* Pa-3 SrN2O6(100) on P4/mmm TiAl(001): ML-r²SCAN+rVV10 (remark: this method failed a lab check) work of separation 5.44 J/m²